(Ti,Na)Ox-inserted amorphous SiO2/HfO2 (inserted cations: 75% Ti, 25% Na) | ML-r²SCAN (remark: a learned potential made the glass; this method failed a lab check; the HfO2 is largely crystalline) | ΔVth: -0.597 V
(Mo,Pr)Ox-inserted amorphous SiO2/HfO2 (inserted cations: 75% Mo, 25% Pr) | ML-r²SCAN (remark: a learned potential made the glass; this method failed a lab check; the HfO2 is largely crystalline) | ΔVth: -0.357 V
(Tb,B)Ox-inserted amorphous SiO2/HfO2 (inserted cations: 75% Tb, 25% B) | ML-r²SCAN (remark: a learned potential made the glass; this method failed a lab check; the HfO2 is largely crystalline) | ΔVth: -0.330 V
(W,Ba)Ox-inserted amorphous SiO2/HfO2 (inserted cations: 75% W, 25% Ba) | ML-r²SCAN (remark: a learned potential made the glass; this method failed a lab check; the HfO2 is largely crystalline) | ΔVth: -0.631 V
amorphous SiO2/HfO2 with an oxide layer of 75% Ge and 25% Nd | ML-r²SCAN (remark: a learned potential made the glass; this method failed a lab check; the HfO2 is largely crystalline) | ΔVth: -0.201 V
(C,Pa)Ox-inserted amorphous SiO2/HfO2 (inserted cations: 75% C, 25% Pa) | ML-r²SCAN (remark: a learned potential made the glass; this method failed a lab check; the HfO2 is largely crystalline) | ΔVth: -0.517 V
(C,Lu)Ox-inserted amorphous SiO2/HfO2 (inserted cations: 75% C, 25% Lu) | ML-r²SCAN (remark: a learned potential made the glass; this method failed a lab check; the HfO2 is largely crystalline) | ΔVth: -0.460 V
amorphous SiO2/HfO2 with an oxide layer of 75% Ca and 25% Zr | ML-r²SCAN (remark: a learned potential made the glass; this method failed a lab check; the HfO2 is largely crystalline) | ΔVth: -0.691 V